Estimates only: a machine-learned model predicted what each named method would give, and no value below is a calculation or measurement. Some random noise has been added.

Estimated r2SCAN+rVV10 | W-ended tungsten carbide-type WC(0001) covered first with 1.0e15 atoms/cm² of Cl and then with Os(0001) (remark: this method has passed no lab check, and failed one on pairs that react) | relaxed separation work | 0.44 J/m²
Q: What is the estimated r2SCAN+rVV10 work of adhesion (energy per area to part the interface into relaxed surfaces, leaving the impurity where the energy is lower) for a film of K(110) on Ti-ended Ti2AlN(0001) (211 MAX structure) with Mn at a dose of 1.3e15 cm^-2 at the interface (remark: this method has passed no lab check, and failed one on pairs that react)? A: 1.5 J/m².
For a system consisting of B-type pentoxide-type Nb2O5(110) covered first with 4.1 H atoms per square nanometre and then with Ni(001) (remark: this method failed a lab check: a work of adhesion's change between two substrates), the estimated r2SCAN+rVV10 work of separation (relaxed separated slabs minus the joined interface, per unit area, with the impurity on its preferred side) is 1.3 J/m2.
Evaluating the relaxed interfacial work of separation for Ni(111) deposited over C impurities at 1.0e15 cm⁻² on RuO2(110) (rutile structure) (remark: not checked against measurements) with estimated r2SCAN gives 1.9 J/m².
Our estimated r2SCAN estimate of the work of adhesion (energy per area to part the interface into relaxed surfaces, leaving the impurity where the energy is lower) for Fe(110) in contact with BaO-ended BaTiO3(001) (cubic perovskite structure) across an interface containing S impurities at 6.3e14 cm⁻² (remark: not checked against measurements) is 0.07 J/m².
If estimated r2SCAN is used for AgMg(110) in contact with GaN(10-10) (wurtzite structure) across an interface containing a sheet density of 2.0e14 S atoms per cm² (remark: not checked against measurements), the resulting relaxed separation work (lower of the values for leaving the impurity on the film or on the substrate) is about 1.1 J/m².
The estimated r2SCAN+rVV10 functional places the interfacial work of separation for the Pt(111)/Al2SiO5(001) (andalusite structure) junction incorporating 4.9e14 atoms/cm² of S (remark: this method failed a lab check: a work of adhesion's change between two substrates) at 0.6 J/m².
The estimated r2SCAN number for the work of adhesion (energy per area to part the interface into relaxed surfaces, leaving the impurity where the energy is lower) of the Ca(001)-on-Ga2O3(100) (β-gallia structure) interface carrying B at a coverage of 1.33 ML (remark: not checked against measurements) is 1.3 J/m².
As for the Cu(111)/MoO2(100) (tugarinovite structure) boundary decorated with an amount of Cl equivalent to 0.40 ML (remark: this method has passed no lab check, and failed one on pairs that react), the work of separation (relaxed, with the impurity staying on whichever surface gives the lower energy) with estimated r2SCAN+rVV10 comes out at 0.72 J/m2.
Turning to Cu(001)/Mo2N(001) (anti-anatase structure) with Cl at 0.85 monolayer coverage between film and substrate (remark: not checked against measurements), the estimated r2SCAN relaxed separation energy per unit area amounts to about 1.7 J/m2.
